Learned estimates of DFT results for known or invented materials (not first-principles results).

Calculations on a neutral vacant O site in BiTaO4 in P21/c (O-rich conditions) with ML-r²SCAN yield a unrelaxed formation energy of 4.9 eV.
With ML-r2SCAN+U shifted to the HSE06 gap, we obtain for CoAsTeO6 in P-31c a Abbe number of 28.
Calculations on Fe4Pd2O in I4/mmm with ML-r²SCAN yield a transverse sound speed of 2.3 km/s.
With ML-r²SCAN, we obtain for KPrMo2O8 in I-4 (remark: 4f moments left out) a log moment slope with log volume of 0.1.
Calculations on a film of Ti2O (01-11) on Rb2HgO2 (001) with ML-r2SCAN+rVV10 yield a shortest distance across of 1.9 Å.
With ML-r²SCAN, we obtain for La8PtGa2 in C2/m a reflectance (650 nm) of 64 %.
With ML-r²SCAN, we obtain for Ru3B4 in C2/m an elastic constant (C33) of 529 GPa.
Calculations on HfS4Cl6 in P-1 with ML-HSE yield a predicted band gap with spin-orbit coupling of 3.2 eV.
With ML-r²SCAN, we obtain for Zr3VAs2O12 in Cmmm a transverse sound speed of 4.3 km/s.
With ML-r²SCAN, we obtain for LaZnB5O10 in P21/c (at 300 K) a lattice thermal conductivity of 4 W/(m K).
With ML-r2SCAN+rVV10, against HSE06's band edges, we obtain for a Ge-on-As substitution in Al5As3S3 in Pna21 a defect's deepest level, from the nearer band edge of 0.9 eV.
With ML-r²SCAN, we obtain for BaSrPr4Te2O14 in P21/c (remark: 4f levels left out) a predicted gap slope with log volume of -4.7 eV.